Estimated by a model fitted to DFT

compound & symmetry & case & method & result \\
\hline
rhombohedral AlLaO3 & - & Ga–Ni complex (GaAl–NiLa) & surrogate hybrid DFT (HSE06) & E_bind for neutral defects (energy released on pairing) 0.06 eV \\
ZrO2 & P42/nmc & As migration by the interstitial mechanism, tetragonal, charge +1 & estimated DFT (r2SCAN) & migration barrier 1.33 eV \\